Wherever a method is named below, the value is a machine-learned estimate of what it would give, not a calculation or measurement. Some random noise has been added.

Modelling the Mg4V cluster in Ge after capturing chromium at an interstitial site with ML-HSE06, one finds that the capture energy (drop in energy on adding one neutral interstitial to the neutral cluster) is 2.2 eV.
Within the ML-HSE06 approximation, the binding energy (neutral defects, isolated defects minus complex) for Ga on Ge's site next to Pd on Si's site in zinc-blende SiGe (F-43m, an ordered alloy) takes the value 0.43 eV.
Going by ML-HSE06, the overall cluster binding energy (all species neutral, positive when more stable than the fully separated parts) for a vacancy whose nearest neighbours include two Sb and one S in diamond cubic Si (Fd-3m) should be 6.14 eV.
ML-HSE06 | the Ni_Si–Sb_Si center in diamond cubic elemental silicon | binding energy (positive if they attract) (between neutral defects) | 1.70 eV
Result for substitutional Cu complexed with substitutional Ga (CuGe–GaGe) in Ge (germanium), ML-HSE06 level, binding energy E_b (energy released on pairing) for neutral defects: 0.1 eV.
